| compound | symmetry | system | method | remark | result |
|---|---|---|---|---|---|
| Cu2SO4 (copper(I) sulfate) | No. 186 | interstitial S diffusion, ion charge: 1, path: the easiest | ML-r2SCAN on a learned potential's paths | - | diffusion energy barrier 0.63 eV |
| GaNbMoO7 | No. 9 | - | ML-r2SCAN+rVV10 | - | hole eff. mass 4.0 mₑ |
| Ba2Sb | R-3m | (0001) surface | ML-r2SCAN+rVV10 | - | work function Φ 2.46 eV |
| V2Mo2O11 | No. 2 | - | ML-r2SCAN+U | without LO-TO splitting | highest Γ-point phonon frequency 1055 cm-1 |
| a-Hf–Y–Al–O (25.2 at.% Hf, 5.6 at.% Y, 4.2 at.% Al and 65 at.% O) | - | - | ML-r2SCAN with HSE06's shift | a learned potential made the glass; this method failed a lab check | predicted Tauc bandgap Eg 5.54 eV |
| Ti4CuO2 | No. 166 | (0001) surface plane | ML-r2SCAN | - | work function Φ 4.37 eV |
| Sb(0001)/Si2N2O(110) | - | - | ML-r2SCAN+rVV10 with HSE06 band edges | - | φBn 4.26 eV |
| LaNi2Au2Al | No. 65 | (110) surface plane | ML-r2SCAN | - | E_ads(S) from r2SCAN -2.73 eV |
| CaLa2Te4 | No. 63 | neutral Va_Te defect, Te-rich limit | ML-r2SCAN+rVV10 | - | defect formation energy 3.37 eV |
| a-Zr–W–O (25 at.% Zr, 6.2 at.% W and 68.8 at.% O) | - | - | ML-r2SCAN+rVV10 | a learned potential made the glass | Young's modulus (Y) 109 GPa |
| Fr6Sr3IrCl7 | No. 164 | - | ML-HSE06 | - | predicted band gap Eg 0.81 eV |
| P-3m1 PtSe2(0001) on P42/mnm ZnF2(100) | - | - | ML-r2SCAN+rVV10 with HSE06 band edges | this method failed a lab check | φBn 1.06 eV |
| Y2ZrMgO | No. 123 | - | ML-r2SCAN | - | bulk modulus B 85 GPa |
| hexagonal MoS2(0001)/orthorhombic Sb2S3(100) | - | - | ML-r2SCAN+rVV10 with HSE06 band edges | - | valence-band edge of MoS2 above that of Sb2S3 0.04 eV |
| junction between SrxPb1−xZrO3 (x = 0.5) and SrTiO3, strained to PbHfO3 (001) | - | - | an ML model of a dielectric-dependent hybrid + SOC | this method failed a lab check | conduction-band edge of SrTiO3 above that of Sr0.5Pb0.5ZrO3 -1.53 eV |
| BaSr3O4 | Cmmm | (130) surface, from the bulk band edges | ML-r2SCAN | - | E_vac − E_VBM 3.57 eV |
| Nb3Bi2Sb3O18 | No. 2 | - | ML-r2SCAN | - | G 73 GPa |
| ONbMn4 | No. 186 | (21-30) surface plane | ML-PBEsol | - | work function Φ 4.16 eV |
| CrIrSi2 | No. 4 | (100) surface plane | ML-r2SCAN | - | work function Φ 4.58 eV |
| a-Zn–In–Hf–Sn–O (20.6 at.% Zn, 15.8 at.% In, 4.3 at.% Hf, 2.1 at.% Sn and 57.2 at.% O) | - | - | ML-r2SCAN | a learned potential made the glass | static relative permittivity 15.6 |
| a-W–Al–Ga–O (18.7 at.% W, 8.9 at.% Al, 1.2 at.% Ga and 71.2 at.% O) | - | - | ML-r2SCAN+rVV10 | a learned potential made the glass | Young's modulus (Y) 44.7 GPa |
| antifluorite Li2O(111)/cubic MgSe(100) | - | - | ML-r2SCAN+rVV10 with HSE06 band edges | - | valence-band edge of Li2O above that of MgSe -0.95 eV |
| a-Si–Al–La–O (26.7 at.% Si, 5.2 at.% Al, 2.8 at.% La and 65.3 at.% O) | - | - | ML-r2SCAN | a learned potential made the glass | formation energy per atom (ΔEf) -3.01 eV atom⁻¹ |
| Ge0.875Sn0.125/AlAs0.3125P0.5625Sb0.125 on Si0.25Ge0.75(001) | - | - | ML-HSE06 + SOC | this method failed a lab check | valence-band edge of Ge0.875Sn0.125 above that of AlAs0.3125P0.5625Sb0.125 1.41 eV |
| junction between BiScO3 and PbTiO3, strained to Ba0.5Sr0.5ZrO3 (001) | - | - | an ML model of a dielectric-dependent hybrid + SOC | this method failed a lab check | valence-band edge of BiScO3 above that of PbTiO3 -0.34 eV |
| ZnGa8Al2 | P4/mmm | - | ML-r2SCAN | - | G 9.5 GPa |
| Lu6CdSnO12 | No. 146 | (01-12) surface plane | ML-r2SCAN | - | specific surface energy 1.33 J m⁻² |
| Ge2Ir2O3 | No. 2 | (01-1) surface plane | ML-r2SCAN | - | specific surface energy 0.72 J m⁻² |
| RaMgGa4Si2S12 | No. 25 | - | ML-G0W0 with spin-orbit coupling | - | predicted band gap Eg 4.17 eV |
| ScNbO4 (scandium niobate) | No. 88 | - | ML-r2SCAN | - | hole eff. mass 2.46 mₑ |
| a-SbSeS (atomic ratio Sb:Se:S = 13:39:48) | - | - | ML-r2SCAN+rVV10 | a learned potential made the glass | formation energy per atom (E_form) 0.04 eV atom⁻¹ |
| schafarzikite-type zinc antimonite | - | C_O defect, growth conditions giving the lowest defect formation energy | ML-r2SCAN with HSE06 band edges | further charges may be stable | ΔHf (EF = E_VBM + Eg/2) 4.24 eV |